Output of a DFT surrogate for possibly hypothetical materials (not first-principles results):

ML-r2SCAN+U run on SrMo(SeO4)2 (#148) finished: phonon contribution to the Helmholtz free energy (T = 100 K) = 63 meV atom⁻¹
ML-r2SCAN run on PrTeF (#129) finished: phonon contribution to the Helmholtz free energy (T = 100 K) = 23 meV atom⁻¹
ML-r2SCAN run on K2BeBr4 (#62) finished: phonon contribution to the Helmholtz free energy (T = 100 K) = 18 meV atom⁻¹
ML-r2SCAN run on SnNiSe (#14) finished: phonon contribution to the Helmholtz free energy (T = 100 K) = 24 meV atom⁻¹
ML-r2SCAN run on VPt7 (#225) finished: phonon contribution to the Helmholtz free energy (T = 100 K) = 17 meV atom⁻¹
ML-r2SCAN run on Hf2Zn10Si3Ge5N20 (C2/m) finished: phonon contribution to the Helmholtz free energy (T = 100 K) = 75 meV atom⁻¹
ML-r2SCAN run on Be2ZnS3 (#193) finished: phonon contribution to the Helmholtz free energy (T = 100 K) = 56 meV atom⁻¹
ML-r2SCAN run on ZrZn (#2) finished: phonon contribution to the Helmholtz free energy (T = 100 K) = 23 meV atom⁻¹
ML-r2SCAN+rVV10 run on Ag2Pd15Se4S (#12) finished: phonon contribution to the Helmholtz free energy (T = 100 K) = 18 meV atom⁻¹
ML-r2SCAN run on Pr2Zn6Si3 (#189) finished: phonon contribution to the Helmholtz free energy (T = 100 K) = 27 meV atom⁻¹
ML-r2SCAN run on TiMn6Ge6 (#82) finished: phonon contribution to the Helmholtz free energy (T = 100 K) = 32 meV atom⁻¹
ML-r2SCAN+U run on BiFeS3 (#161) finished: phonon contribution to the Helmholtz free energy (T = 100 K) = 30 meV atom⁻¹